Surrogate-model predictions

P-3m1 ZrTe2(0001)/Fm-3m NaBr(100) interface / ML-r²SCAN+rVV10 (remark: this method failed a lab check: work of separation) / W_sep: 0.2 J m-2
R-3c LaCuO3(01-12)/I4/mmm Cs2HgO2(110) interface / ML-r²SCAN+rVV10 (remark: this method failed a lab check: work of separation) / W_sep: 0.8 J m-2
Os(0001)/scheelite-structured CaMoO4(001) stack / ML-r²SCAN+rVV10 (remark: this method failed a lab check: a work of adhesion's change between two substrates) / W_sep: 1 J m-2
Ce(111)/FeSi-structured RhSi(001) stack / ML-r²SCAN+rVV10 (remark: this method has passed no lab check, and failed one on pairs that react) / W_sep: 3.1 J m-2
I4/m Zr5Te4(110)/Cmm2 V2MoO8(010) interface / ML-r²SCAN+rVV10 (remark: this method failed a lab check: work of separation) / W_sep: 3 J m-2
P6_3/mmc CuS(0001)/F-43m ZnS(111)A interface / ML-r²SCAN+rVV10 (remark: this method failed a lab check: work of separation) / W_sep: 1 J m-2
Pnma Cr3C(011)/Fd-3m YRh2(100) interface / ML-r²SCAN+rVV10 / W_sep: 4.1 J m-2
P4_2/mnm MoO2(001)/Fm-3m NaF(100) interface / ML-r²SCAN+rVV10 (remark: this method failed a lab check: work of separation) / W_sep: 0.8 J m-2
C2/m In2Ge2O7(111)/I4_1/amd HfSiO4(110) interface / ML-r²SCAN+rVV10 / W_sep: 1.6 J m-2
Fm-3m Pd(111)/R-3m BaTiF6(01-12) interface / ML-r²SCAN+rVV10 (remark: this method failed a lab check: work of separation) / W_sep: 0.5 J m-2
F-43m InP(110)/P4/nmm CaHI(001) interface / ML-r²SCAN+rVV10 / W_sep: 0.2 J m-2
Fm-3m NdTe(100)/F-43m InSb(110) interface / ML-r²SCAN+rVV10 (remark: this method failed a lab check: work of separation) / W_sep: 0.9 J m-2
C2/c NdNbO4(010)/F-43m InP(110) interface / ML-r²SCAN+rVV10 / W_sep: 0.5 J m-2
Cmcm YGe(001)/Cmcm Y3Ge4(001) interface / ML-r²SCAN+rVV10 / W_sep: 2.5 J m-2
Cmcm HfSi2(010)/P2/c InNbO4(110) interface / ML-r²SCAN+rVV10 (remark: this method failed a lab check: work of separation) / W_sep: 2.4 J m-2
Fm-3m SrS(100)/R3m RbIO3(11-20) interface / ML-r²SCAN+rVV10 / W_sep: 0.5 J m-2
Pd(001)/Ti-ended 211 MAX-structured Ti2AlC(0001) stack / ML-r²SCAN+rVV10 (remark: this method has passed no lab check, and failed one on pairs that react) / W_sep: 5.8 J m-2
P4/nmm WO3(001)/Pm-3m CsCl(110) interface / ML-r²SCAN+rVV10 / W_sep: 0.2 J m-2
R-3m B(01-12)/Pnma Sr2Si(100) interface / ML-r²SCAN+rVV10 / W_sep: 2.3 J m-2
R-3m RbLaO2(0001)/Fdd2 Ba3P4(100) interface / ML-r²SCAN+rVV10 / W_sep: 0.2 J m-2
P63/mmc Ta2AlC(0001) on P6/mmm YSi2(10-11) / ML-r²SCAN+rVV10 / W_sep: 4 J m-2
Sc(0001)/Al2O3(01−12) (corundum type) stack / ML-r²SCAN+rVV10 (remark: this method failed a lab check: a work of adhesion's change between two substrates) / W_sep: 2 J m-2
Cmcm YGe3(010) on P63/mmc Tc(10-10) / ML-r²SCAN+rVV10 / W_sep: 4.1 J m-2
AgMg(110)/rock salt-structured ZrC(001) stack / ML-r²SCAN+rVV10 (remark: this method has passed no lab check, and failed one on pairs that react) / W_sep: 1.6 J m-2